Rough figures, taken from calculations and perturbed at random.

Estimated energy at the Ga site in the second atomic layer of GaAs relative to the main interface site for Be replacing Al or Ga at the interface of Al0.5Ga0.5As grown on GaAs(001) (1.56×10¹⁴ atoms/cm²) (approximate DFT (r2SCAN)): 0.0 eV.
What does approximate hybrid DFT (HSE06) give for the ΔE (main interface site → interfacial interstitial site) of interstitial Cl at the Ge/Si(001) interface (1.69×10¹⁴ atoms/cm²) (remark: another sort of site lies lower)? 0.0 eV.
Checked the approximate DFT (r2SCAN) E_rel (Ga site, Al0.25Ga0.75As interior, main interface site = 0) for In replacing Al or Ga at the interface of Al0.25Ga0.75As grown on GaAs(001) (1.56×10¹⁴ atoms/cm²) and got about 0.0 eV.
The table lists the approximate DFT (r2SCAN) energy at the N site in the sixth atomic layer of GaN relative to the main interface site for S_N at the In0.25Ga0.75N/GaN(0001) interface (2.85×10¹⁴ atoms/cm²) as 0.45 eV.
The predicted energy of an interstitial in bulk Si0.5Ge0.5 relative to the main interface site for the fluorine interstitial defect at the interface formed by Si0.5Ge0.5 on the (110) face of silicon (1.19×10¹⁴ atoms/cm²) (remark: the alloy is an ordered stand-in), using approximate DFT (r2SCAN), is about 0.01 eV.
Q: What is the approximate hybrid DFT (HSE06) impurity energy on the Ga sublattice in the first atomic plane of In0.5Ga0.5P, referenced to the principal interfacial site for B replacing Ga or In at the interface of In0.5Ga0.5P grown on GaAs(001) (1.56×10¹⁴ atoms/cm²)? A: -0.07 eV.
Here the ΔE (main interface site → interstitial site in Ge interior) for the chlorine interstitial defect at the interface formed by GaAs on the (001) face of germanium (1.55×10¹⁴ atoms/cm²) (remark: another sort of site lies lower) is given by approximate hybrid DFT (HSE06) as about 0.18 eV.
Question: For C replacing Ge or Si at the interface between Si0.75Ge0.25 and the Si(001) substrate (1.69×10¹⁴ atoms/cm²) (remark: the alloy is an ordered stand-in), what is the E_rel (Ge site, Si0.75Ge0.25 interior, main interface site = 0) in approximate DFT (r2SCAN)? Answer: 0.09 eV.
For the impurity energy on the Ga sublattice in the first atomic plane of GaN, referenced to the principal interfacial site of Al in place of Ga or In at the interface of In0.25Ga0.75N on GaN(0001) (2.85×10¹⁴ per cm²), approximate hybrid DFT (HSE06) yields 0.1 eV.
[approximate DFT (r2SCAN)] The E_rel (Ga site, In0.5Ga0.5As interior, main interface site = 0) for Si replacing Ga or In at the interface of In0.5Ga0.5As grown on InP(001) (1.43×10¹⁴ atoms/cm²) (remark: another sort of site lies lower) is 0.08 eV.
The approximate DFT (r2SCAN) value of the E_rel (P site, In0.5Ga0.5P interior, main interface site = 0) for Se in place of As or P at the interface of In0.5Ga0.5P on GaAs(001) (1.56×10¹⁴ per cm²) is about -0.02 eV.
Within approximate DFT (r2SCAN), the energy change on moving the impurity from the main interface site to a substitutional site in the germanium interior for P in place of Ge or Si at the interface of Si0.5Ge0.5 on Ge(001) (1.55×10¹⁴ per cm²) (remark: the alloy is an ordered stand-in) comes to about 0.19 eV.
Evaluating the energy to move the impurity from the main interface site to the Ga site in the fourth atomic layer of GaAs for Mg replacing Al or Ga at the interface of Al0.5Ga0.5As grown on GaAs(001) (1.56×10¹⁴ atoms/cm²) with approximate DFT (r2SCAN) gives 0.01 eV.
